## P-3m1 Pr2O2Se(0001) on Pm-3m Ca3PN(100)
ML-r²SCAN+rVV10 with HSE06 band edges results
remark: 4f levels left out
ΔEv (Pr2O2Se relative to Ca3PN): -1.78 eV

## P42/mnm SnO2(100) on Pm-3m RbAu(110)
ML-r²SCAN+rVV10 with HSE06 band edges results
ΔEv (SnO2 relative to RbAu): -3.14 eV

## tetragonal BST50 (110) [perovskite (100)]/tetragonal CuBSe2 (101) heterostructure
ML-r²SCAN+rVV10 with HSE06 band edges results
ΔEv (BaSrTi2O6 relative to CuBSe2): -2.40 eV

## Fm-3m BaO(100) on I-42d AgAlS2(101)
ML-r²SCAN+rVV10 with HSE06 band edges results
ΔEv (BaO relative to AgAlS2): 0.82 eV

## cubic gallium antimonide (100)/tetragonal BaHfN2 (001) heterostructure
ML-r²SCAN+rVV10 with HSE06 band edges results
ΔEv (GaSb relative to BaHfN2): 1.30 eV

## orthorhombic antimony selenide (101)/monoclinic arsenic triselenide (010) heterostructure
ML-r²SCAN+rVV10 with HSE06 band edges results
ΔEv (Sb2Se3 relative to As2Se3): -0.10 eV

## cubic Sc4C3 (100)/ferroelectric orthorhombic hafnium oxide (100) heterostructure
ML-r²SCAN+rVV10 with HSE06 band edges results
ΔEv (Sc4C3 relative to HfO2): 4.68 eV

## R-3c Ba3W2O9(01-12) on Ama2 Sr2SiS4(010)
ML-r²SCAN+rVV10 with HSE06 band edges results
ΔEv (Ba3W2O9 relative to Sr2SiS4): -1.88 eV

## I-42m Cu2HgGeS4(001) on F-43m ZnTe(110), fit 2
ML-r²SCAN+rVV10 with HSE06 band edges results
ΔEv (Cu2HgGeS4 relative to ZnTe): 0.29 eV

## R-3c GaF3(01-12) on I-42d ZnGeAs2(100)
ML-r²SCAN+rVV10 with HSE06 band edges results
ΔEv (GaF3 relative to ZnGeAs2): -6.33 eV

## cubic aluminum phosphide (110)/tetragonal Ca4As2O (101) heterostructure
ML-r²SCAN+rVV10 with HSE06 band edges results
ΔEv (AlP relative to Ca4As2O): -0.93 eV

## cubic magnesium selenide (100)/cubic manganese selenide (100) heterostructure
ML-r²SCAN+rVV10 with HSE06 band edges results
ΔEv (MgSe relative to MnSe): -1.01 eV

## hexagonal BaAgP (10-10)/monoclinic boron carbide (010) heterostructure
ML-r²SCAN+rVV10 with HSE06 band edges results
ΔEv (BaAgP relative to B4C): 1.52 eV

## trigonal CaCd2Sb2 (0001)/hexagonal indium(III) selenide (10-10) heterostructure
ML-r²SCAN+rVV10 with HSE06 band edges results
ΔEv (CaCd2Sb2 relative to In2Se3): 1.42 eV

## orthorhombic indium monosulfide (100)/trigonal MgO2H2 (0001) heterostructure
ML-r²SCAN+rVV10 with HSE06 band edges results
ΔEv (InS relative to MgO2H2): -1.40 eV

## tetragonal AlGaAs2 (100) [zincblende (110)]/tetragonal KInTe2 (100) heterostructure
ML-r²SCAN+rVV10 with HSE06 band edges results
ΔEv (AlGaAs2 relative to KInTe2): 0.73 eV